Estimates for ideal, clean interfaces

Formula, Method, Remark, Work of separation [J/m²]
Im-3 IrAs3(100) on P63/mmc LaSeF(10-10), ML-estimated r2SCAN+rVV10, -, 0.5
Fm-3m YSb(100) on P4/mmm CoPt(100), ML-estimated r2SCAN+rVV10, -, 2.7
P2/c ZnWO4(110) on I41/a BaWO4(101), ML-estimated r2SCAN+rVV10, -, 0.8
Pm-3m KZnF3(100)/Fdd2 PtF4(100), ML-estimated r2SCAN+rVV10, -, 0.5
R-3m PdCoO2(01-12)/Cmcm HfGe2(021), ML-estimated r2SCAN+rVV10, -, 1.8
Immm V3B4(110)/Pnma NiSi(001), ML-estimated r2SCAN+rVV10, -, 3.3
I4/m Ta4N5(100)/P-4m2 InGaSb2(001) [zincblende (100)], ML-estimated r2SCAN+rVV10, this method failed a lab check: work of separation, 1.6
P-6m2 TaN(10-10)/Pm-3m HoTl(100), ML-estimated r2SCAN+rVV10, -, 3
R-3m RbLuO2(0001)/P42/mnm GeO2(100), ML-estimated r2SCAN+rVV10, -, 0.6
P63/m Ti3Se4(10-10)/Fm-3m Co2FeAl(110), ML-estimated r2SCAN+rVV10, -, 2
R-3m Bi(0001)/P42/nmc Nb4O5(101), ML-estimated r2SCAN+rVV10, -, 1.1
Pm-3m Sc3InN(100)/Pa-3 MgTe2(100), ML-estimated r2SCAN+rVV10, this method failed a lab check: work of separation, 2.7
P63/mmc Cd(0001) on Fm-3m K2Pt(110), ML-estimated r2SCAN+rVV10, this method failed a lab check: work of separation, 1
TiN(001)/Si-terminated W5Si3(110), ML-estimated r2SCAN+rVV10, "this method has passed no lab check, and failed one on pairs that react", 1.4
Cmcm NiB(010)/Pnnm OsP2(101), ML-estimated r2SCAN+rVV10, this method failed a lab check: work of separation, 2.7
P-3m1 Ag2F(01-11) on P-4m2 InGaP2(100) [zincblende (110)], ML-estimated r2SCAN+rVV10, this method failed a lab check: work of separation, 1.1